Learned estimates of DFT results for materials that may not exist (not first-principles results):

[ML-HSE06 with spin-orbit coupling where it matters, over all directions] Eu3NbO7 (#20): electron effective mass = 11.1 m_e
[ML-r2SCAN] yttrium diboride/AlGaN2(0001) metal-semiconductor junction: interface energy = 0.34 J/m²
[ML-r2SCAN with HSE06 band edges] Ta2Co/InGaP2(001) metal-semiconductor junction (remark: this method failed a lab check): electron barrier = 0.83 eV
[ML-r2SCAN+rVV10] cadmium diphosphide (100) on molybdenum(100) (remark: this method failed a lab check): work of separation = 2.86 J/m²
[ML-r2SCAN+rVV10 with HSE06 band edges] Os(0001) on YF3(111) (β-YF3 structure): electron barrier = 4.38 eV
[ML-r2SCAN] AuMo2N (#194): resistivity at 300 K = 29.4 μΩ cm
[ML-r2SCAN] As3H2Mg10P3 (#10): hole mass = 0.69 m_e
[ML-r2SCAN+rVV10] Sb2Te2Se(0001) on barium metasilicate (001), lattice match 2 (remark: this method failed a lab check): work of separation = 0.27 J/m²
[an ML model of a dielectric-dependent hybrid with spin–orbit coupling] LaGa0.75Lu0.25O3/Sr0.5Pb0.5TiO3 on KTa0.5Sb0.5O3(001) (remark: this method failed a lab check): hole barrier from the first layer into the second = -0.82 eV
[ML-r2SCAN] BaMnF4 (P4/mmm): electronic permittivity by r2SCAN = 2.39
[ML-r2SCAN with HSE06 band edges] As2GeZn (#122), H(i) center, in the growth that favours it most (remark: further charges may be stable): formation energy with Fermi level in mid gap = 1.79 eV
[ML-r2SCAN] (10-11) Au3MnSn4 surface (#186): work function = 4.44 eV
[ML-RPBE] (100) BiIrSe surface (#198): adsorption energy of N by RPBE = 1.24 eV
[ML-r2SCAN] (110) CdLa2Te4 surface (#82): surface energy = 0.46 J/m2
[ML-r2SCAN+rVV10] (211) AgS2Tl surface (#122): surface energy = 0.47 J/m2
[ML-r2SCAN] GeRuY (#62): formation energy = -0.76 eV/atom
[ML-r2SCANh] Bi8Cd12Ge11O48Si (#82): predicted band gap = 3.79 eV
[ML-r2SCAN] Ag4Nb4P4Ti (#87): formation energy = -0.60 eV/atom
[ML-r2SCAN] Ba3Al8V4Au6 (Pnma): plasma frequency = 1.73 eV
[ML-r2SCAN with HSE06 band edges] GaO4Ta (#13), H(i) center (remark: further charges may be stable): transition level above valence band (+1/0) = 4.65 eV
[ML-r2SCAN] Co3Ti (#139): mean linear thermal expansion at 300 K = 10.9 ppm/K
[ML-r2SCAN] ErPt3/InAlAs2(001) metal-semiconductor junction: interface energy = 0.42 J/m²
[ML-r2SCAN] (113) AlIr6Sn surface (#123): work function = 4.89 eV
[ML-r2SCAN+U] O4SnW (#198): hole mass = 6.5 m_e
[ML-r2SCAN] Mg13Sn3 (R-3c), (10-10) surface: surface energy = 0.63 J/m2
[ML-r2SCAN] Mn3Ba/hafnium oxide stack (remark: a learned potential made the glass; this method failed a lab check): effective work function = 3.29 eV
[ML-r2SCAN+rVV10 with HSE06 band edges] In2Cu2W3Se5S13 (Pmna), N on Se's site, in the growth that favours it most (remark: further charges may be stable): formation energy with Fermi level in mid gap = 2.68 eV
[ML-r2SCAN+rVV10] Sn0.48Zn0.19Al0.18Si0.15Ox glass (remark: a learned potential made the glass): density = 5.28 g/cm³
[ML-r2SCAN] CoGeY (#129): bulk modulus = 91 GPa
[ML-r2SCAN] Ru5Sc6W (#71): formation energy = -0.45 eV/atom
[ML-r2SCAN+rVV10] (010) NaO6ScSe2 surface (#15): ionization potential = 6.66 eV
[ML-r2SCAN] (10-13) CuMn8P5S3 surface (#194): surface energy = 0.95 J/m2